These calculated values have been blurred a little, so none is exact.

Here the energy of the lowest-lying structure found with net charge +3 and pair distance 4.28 Å, referenced to the closest pair for a defect pair of a silicon dopant on an indium site and an oxygen vacancy (Si_In–V_O) in bixbyite In₂O₃ is given by approximate DFT (r2SCAN) as 1.3 eV.
The approximate DFT (r2SCAN) functional places the energy of the lowest-lying structure found with net charge -2 and pair distance 4.54 Å, referenced to the closest pair for a defect pair of a barium dopant on a hafnium site and a tin dopant on a hafnium site (Ba_Hf–Sn_Hf) in monoclinic HfO₂ at 0.39 eV.
Estimated energy of the lowest-lying structure found with net charge -1 and pair distance 4.56 Å, referenced to the closest pair for Sr on Zr's site next to Ta on Zr's site in monoclinic ZrO2 (P21/c) (approximate DFT (r2SCAN)): about 0.28 eV.
Approximate DFT (r2SCAN) energy of the lowest-lying structure found with net charge 0 and pair distance 4.04 Å, referenced to the closest pair for F on O's site next to Y on Hf's site in HfSiO4 (I41/amd): about 0.37 eV.
The value we adopt for the approximate DFT (r2SCAN) energy of the lowest-lying structure found with net charge -2 and pair distance 4.03 Å, referenced to the closest pair of a defect pair of a nitrogen dopant on an oxygen site and a nitrogen dopant on an oxygen site (N_O–N_O) in rhombohedral perovskite LaAlO₃ is about 0.10 eV.
With approximate DFT (r2SCAN), the energy of the lowest-lying structure found with net charge 0 and pair distance 3.89 Å, referenced to the closest pair for C on Si's site next to Hf on Si's site in β-Si3N4 (P63/m) is 0.65 eV.
Estimated energy of the lowest-lying structure found with net charge -1 and pair distance 3.92 Å, referenced to the closest pair for a defect pair of a fluorine dopant on an oxygen site and a strontium dopant on a hafnium site (F_O–Sr_Hf) in baddeleyite-type HfO₂ (approximate DFT (r2SCAN)): about 0.5 eV.
In this work, the energy of the lowest-lying structure found with net charge -1 and pair distance 3.74 Å, referenced to the closest pair for a defect pair of a fluorine dopant on an oxygen site and a magnesium dopant on a hafnium site (F_O–Mg_Hf) in HfZrO₄ (Pc, monoclinic, an ordered alloy) at the approximate DFT (r2SCAN) level is about 0.51 eV.
Note that the approximate DFT (r2SCAN) energy of the lowest-lying structure found with net charge +1 and pair distance 4.61 Å, referenced to the closest pair for Re on Mo's site next to a vacancy of S in 2H-MoS2 (P63/mmc) is -0.07 eV.
Density functional theory with approximate DFT (r2SCAN) puts the energy of the lowest-lying structure found with net charge +2 and pair distance 4.4 Å, referenced to the closest pair for Cl on O's site next to Hf on Ga's site in β-Ga2O3 (C2/m) at -0.3 eV.
In the case of a defect pair of a nitrogen dopant on an oxygen site and a scandium dopant on a hafnium site (N_O–Sc_Hf) in o-HfO₂ (Pca2₁, orthorhombic), the energy of the lowest-lying structure found with net charge -2 and pair distance 4.22 Å, referenced to the closest pair from approximate DFT (r2SCAN) is about -0.23 eV.
The energy of the lowest-lying structure found with net charge +1 and pair distance 4.52 Å, referenced to the closest pair for a defect pair of a substitutional aluminum atom and a substitutional sulfur atom (Al_Si–S_Si) in diamond cubic Si, according to approximate DFT (r2SCAN), is about 0.9 eV.
Estimated energy of the lowest-lying structure found with net charge 0 and pair distance 3.73 Å, referenced to the closest pair for a defect pair of an arsenic dopant on a nitrogen site and an indium dopant on a gallium site (As_N–In_Ga) in α-GaN (approximate DFT (r2SCAN)): about -0.4 eV.
The predicted energy of the lowest-lying structure found with net charge 0 and pair distance 4.37 Å, referenced to the closest pair for a defect pair of an aluminum dopant on a titanium site and a fluorine dopant on an oxygen site (Al_Ti–F_O) in tetragonal SrTiO₃ (I4/mcm, tetragonal) (remark: sensitive to the host's soft mode; the perfect host can distort, which the reference lacks), using approximate DFT (r2SCAN), is about 0.1 eV.
Approximate DFT (r2SCAN) puts the energy of the lowest-lying structure found with net charge +1 and pair distance 3.96 Å, referenced to the closest pair for a defect pair of a fluorine dopant on an oxygen site and a germanium dopant on a zirconium site (F_O–Ge_Zr) in monoclinic ZrO₂ at about 0.26 eV.
The energy of the lowest-lying structure found with net charge +2 and pair distance 3.61 Å, referenced to the closest pair for a defect pair of an oxygen dopant on a nitrogen site and a sulfur dopant on a nitrogen site (O_N–S_N) in c-BN, according to approximate DFT (r2SCAN), is -0.25 eV.
Modelling a defect pair of an antimony dopant on a tin site and a tin vacancy (Sb_Sn–V_Sn) in rutile SnO₂ (remark: Sb_Sn–v_Sn can rearrange into a lower defect) with approximate DFT (r2SCAN), one finds that the energy of the lowest-lying structure found with net charge -3 and pair distance 4.76 Å, referenced to the closest pair is about 0.95 eV.
